Estimated by a model fitted to DFT

ML-r2SCAN+rVV10 gives tetragonal BaO2(001) on a tetragonal Ga2AsP(100) [zincblende (110)] substrate a work of separation of 0.49 J/m2. ML-r2SCAN+rVV10 predicts that cubic Nb3Au(100) on a cubic Ta3Al2C(100) substrate has a work of separation of 4.89 J/m2. ML-r2SCAN+rVV10 predicts that cubic ScSb(100) on a cubic VTc(100) substrate has a work of separation of 4.12 J/m2. ML-r2SCAN+rVV10 gives Im-3m Cr(111) on I4/m Ti5Te4(110) a work of separation of 1.85 J/m2. ML-r2SCAN+rVV10 gives monoclinic Ag2ZnSiS4(010) on a hexagonal Li3N(11-20) substrate a work of separation of 1.62 J/m2. ML-r2SCAN+rVV10 predicts that hexagonal AlTi4N3(0001) on a cubic Ar(100) substrate (remark: this method failed a lab check: work of separation) has a work of separation of 0.18 J/m2. ML-r2SCAN+rVV10 gives tetragonal MoO2(100) on a trigonal SnS2(0001) substrate (remark: this method failed a lab check: work of separation) a work of separation of 0.16 J/m2. ML-r2SCAN+rVV10 gives a film of Ce(001) on Si-terminated V3Si(111) (remark: this method has passed no lab check, and failed one on pairs that react) a work of separation of 3.2 J/m2. ML-r2SCAN+rVV10 predicts that orthorhombic Nb3B4(001) on a tetragonal Na4OI2(001) substrate (remark: this method failed a lab check: work of separation) has a work of separation of 0.64 J/m2. ML-r2SCAN+rVV10 gives trigonal PdTe2(0001) on a rhombohedral NaInSe2(10-11) substrate (remark: this method failed a lab check: work of separation) a work of separation of 0.31 J/m2. ML-r2SCAN+rVV10 gives Fm-3m LaBi(100) on R-3m Pt3Te4(0001) a work of separation of 0.76 J/m2. ML-r2SCAN+rVV10 gives a film of Tl(0001) on Ru-terminated RuSi(111) (remark: this method has passed no lab check, and failed one on pairs that react) a work of separation of 1.86 J/m2. ML-r2SCAN+rVV10 predicts that a film of TiAl(101) on MgF2(110) (remark: this method failed a lab check: a work of adhesion's change between two substrates) has a work of separation of 0.68 J/m2. ML-r2SCAN+rVV10 predicts that cubic ZrIr3(100) on a cubic Co2FeSi(111) substrate has a work of separation of 5.6 J/m2. ML-r2SCAN+rVV10 predicts that orthorhombic ZrSi(001) on a cubic Ag(111) substrate has a work of separation of 2.15 J/m2. ML-r2SCAN+rVV10 predicts that P63/mmc Ti(0001) on P41212 SiO2(101) (remark: this method failed a lab check: work of separation) has a work of separation of 3.32 J/m2.